# Output of a DFT surrogate for known or invented materials (not calculations)

ML-r2SCAN+U run on Zn2NiO3 (space group Immm), (101) surface, from the bulk band edges finished: ionization energy = 4.91 eV
ML-r2SCAN+U run on orthorhombic LaB2O4Cl (120) (space group Pmc21), from the bulk band edges finished: ionization energy = 7.41 eV
ML-r2SCAN run on monoclinic Zn3MoO6 (20-1) (space group C2/m), from the bulk band edges finished: ionization energy = 7.06 eV
ML-HSE06 run on Ga4As3P (space group P-43m), (100) surface, from the bulk band edges finished: ionization energy = 5.10 eV
ML-r2SCAN+rVV10 run on orthorhombic TeO2 (tellurium(IV) oxide) (space group P212121), (001)-oriented surface, from the bulk band edges finished: ionization energy = 6.40 eV
ML-r2SCAN+rVV10 run on trigonal Mg5In2S8 (0001) (space group P-3m1), from the bulk band edges finished: ionization energy = 5.51 eV
ML-r2SCAN run on C6H6NNaO3S (space group P21/c), (021) surface, from the bulk band edges finished: ionization energy = 5.81 eV
ML-r2SCAN run on triclinic Sr3MoO6 (11-1) (space group P1), from the bulk band edges finished: ionization energy = 5.09 eV
ML-r2SCAN run on In4SeS5 (space group Pmmn), (001) surface, from the bulk band edges finished: ionization energy = 6.59 eV
ML-r2SCAN+rVV10 run on cubic Y2MnS4 (311) (space group Fd-3m), from the bulk band edges finished: ionization energy = 5.90 eV
ML-HSE06 run on monoclinic Bi3As3O8 (001) (space group C2/m), from the bulk band edges finished: ionization energy = 5.49 eV
ML-r2SCAN run on tetragonal HfTiO4 (hafnium titanate) (space group I41md), (100)-oriented surface, from the bulk band edges finished: ionization energy = 7.55 eV
ML-r2SCAN run on tetragonal SrNi2O3 (100) (space group I41/amd), from the bulk band edges finished: ionization energy = 3.95 eV
ML-r2SCAN+rVV10 run on orthorhombic Al2SiSeS4 (101) (space group Imm2), from the bulk band edges finished: ionization energy = 6.37 eV
ML-HSE06 run on orthorhombic K2LiGaSb2 (010) (space group Ibam), from the bulk band edges finished: ionization energy = 2.40 eV
ML-HSE06 run on orthorhombic Ca3Cu2O5 (001) (space group Immm), from the bulk band edges finished: ionization energy = 4.29 eV
ML-r2SCAN run on Hg2CdMgS4 (space group I-42m), (001) surface, from the bulk band edges finished: ionization energy = 6.00 eV
ML-r2SCAN run on tetragonal PbSnTe2 (111) (space group P4/m), from the bulk band edges finished: ionization energy = 4.50 eV
ML-r2SCAN+rVV10 run on cubic Rb3BiSe3 (110) (space group P213), from the bulk band edges finished: ionization energy = 4.68 eV
ML-r2SCAN run on C18H10CrO5 (space group P-1), (010) surface, from the bulk band edges finished: ionization energy = 5.15 eV
ML-r2SCAN+rVV10 run on Sr4SnSe5 (space group I4), (120) surface, from the bulk band edges finished: ionization energy = 4.41 eV
ML-r2SCAN+U+rVV10 run on monoclinic Tl4VWCl10 (11-4) (space group Cm), from the bulk band edges finished: ionization energy = 5.72 eV
ML-r2SCAN+rVV10 run on monoclinic Sr2Mg2Sb3 (20-1) (space group C2/m), from the bulk band edges finished: ionization energy = 3.02 eV
ML-r2SCAN run on monoclinic BiInS3 (012) (space group Pm), from the bulk band edges finished: ionization energy = 6.22 eV